Estimated by a model fitted to DFT

{"formula": "bulk 2H-WS2", "case": "nearest-neighbour pair of O at a site normally held by S and one Hf atom in place of a host W atom", "xc": "surrogate HSE06", "remark": "shallow levels aren't counted", "-1/-2 thermodynamic level below the CBM [eV]": 0.87}
{"formula": "zinc-blende GaP", "case": "vacant P site beside Li on the Ga site", "xc": "surrogate HSE06", "remark": "shallow levels aren't counted", "depth of the +1/-1 level below the CBM [eV]": 1.54}
{"formula": "diamond", "case": "Cd on C's site next to interstitial Li", "xc": "ML-estimated HSE06", "remark": "shallow levels aren't counted", "0/-1 thermodynamic level below the CBM [eV]": 3.33}
{"formula": "α-Al2O3", "sg": "R-3c", "case": "nearest-neighbor pair of interstitial O and C at an O site", "xc": "surrogate HSE06", "remark": "shallow levels aren't counted", "transition level below conduction band (-2/-4) [eV]": 2.52}
{"formula": "hexagonal germanium dioxide", "case": "vanadium at an interstitial site neighboring an Y substitutional on Ge", "xc": "ML-estimated HSE06", "remark": "shallow levels aren't counted", "(0/1-) charge transition level below the CBM [eV]": 0.16}
{"formula": "m-HfO2", "case": "Sc on Hf's site next to interstitial N", "xc": "estimated HSE06", "remark": "shallow levels aren't counted", "transition level below conduction band (+2/+1) [eV]": 4.28}
{"formula": "bixbyite Y2O3", "case": "silicon replacing an yttrium atom beside a S_O substitution", "xc": "ML-estimated HSE06", "remark": "shallow levels aren't counted", "-2/-3 level below the conduction band minimum [eV]": 0.04}
{"formula": "2H-MoS2", "case": "extra H atom between lattice sites as a nearest neighbour of substitutional Be on the Mo site", "xc": "surrogate HSE06", "remark": "shallow levels aren't counted", "distance of the -1/-2 level below the conduction band [eV]": 0.5}
{"formula": "bixbyite Sc2O3", "case": "In on Sc's site next to interstitial N", "xc": "ML-HSE06", "remark": "shallow levels aren't counted", "transition level below conduction band (+2/+1) [eV]": 3.81}
{"formula": "tetragonal SrTiO3", "case": "1NN complex of Ta occupying one Sr site with the As_Sr substitutional defect", "xc": "ML-estimated HSE06", "remark": "shallow levels aren't counted", "+1/0 transition level relative to the CBM (downward) [eV]": 0.34}
{"formula": "cubic In2O3", "case": "Y on In's site next to Zn on In's site", "xc": "ML-HSE06", "remark": "shallow levels aren't counted", "CBM-referenced depth of ε(+1/0) [eV]": 2.01}
{"formula": "m-ZrO2", "case": "one H atom in an interstitial position next to P at a site normally held by O", "xc": "estimated HSE06", "remark": "shallow levels aren't counted", "ε(+6/+4) measured down from the conduction band edge [eV]": 3.22}
{"formula": "β-Ga2O3", "case": "arsenic in place of one gallium atom paired with hafnium substituting for gallium", "xc": "ML-estimated HSE06", "remark": "shallow levels aren't counted", "distance of the +3/+1 level below the conduction band [eV]": 1.69}
{"formula": "HfZrO4", "sg": "Pc", "case": "Ca_Hf-Mg_Hf pair, an ordered alloy", "xc": "ML-predicted HSE06", "remark": "shallow levels aren't counted", "transition level below conduction band (-1/-2) [eV]": 4.3}
{"formula": "hexagonal BN", "case": "complex of magnesium replacing a boron atom and zirconium replacing a boron atom", "xc": "estimated HSE06", "remark": "shallow levels aren't counted", "transition level below conduction band (+1/0) [eV]": 4.15}
{"formula": "alpha-quartz SiO2", "sg": "P3221", "case": "Mg_Si-V_Si pair", "xc": "surrogate HSE06", "remark": "shallow levels aren't counted", "depth of the -1/-2 level below the CBM [eV]": 4.08}
{"formula": "zinc-blende SiGe", "case": "Ag_Ge substitution paired with S replacing a Ge atom, an ordered alloy", "xc": "surrogate HSE06", "remark": "shallow levels aren't counted", "E_C − ε(0/-1) [eV]": 0.24}
{"formula": "β-Si3N4", "case": "Ta_Si-N_i complex", "xc": "surrogate HSE06", "remark": "shallow levels aren't counted", "transition level below conduction band (-2/-3) [eV]": 0.3}
{"formula": "4H-silicon carbide", "case": "fluorine dopant on a silicon site complexed with the vanadium interstitial", "xc": "ML-estimated HSE06", "remark": "shallow levels aren't counted", "(0/+) CTL below the CBM [eV]": 1.81}
{"formula": "ZrSiO4", "sg": "I41/amd", "case": "Al-on-Si substitution adjacent to the C-on-O substitution", "xc": "surrogate HSE06", "remark": "shallow levels aren't counted", "transition level below conduction band (-1/-2) [eV]": 2.22}
{"formula": "rhombohedral LaAlO3", "case": "interstitial Na in the first coordination shell of substitutional Ti on the Al site", "xc": "ML-estimated HSE06", "remark": "shallow levels aren't counted", "depth of the +1/0 level below the CBM [eV]": 0.08}
{"formula": "diamond cubic Si", "sg": "Fd-3m", "case": "Te_Si substitutional defect immediately neighbouring one K atom in an interstitial position", "xc": "ML-HSE06", "remark": "shallow levels aren't counted", "transition level below conduction band (+2/+1) [eV]": 0.75}
{"formula": "diamond-cubic Ge", "sg": "Fd-3m", "case": "In substituting for Ge paired with a Mg_Ge substitution", "xc": "ML-estimated HSE06", "remark": "shallow levels aren't counted", "E_C − ε(-2/-3) [eV]": 0.07}
{"formula": "ZnTe", "sg": "F-43m", "case": "Ta occupying one Zn site and N at a site normally held by Te side by side", "xc": "ML-HSE06", "remark": "shallow levels aren't counted", "CBM-referenced depth of ε(0/-1) [eV]": 0.16}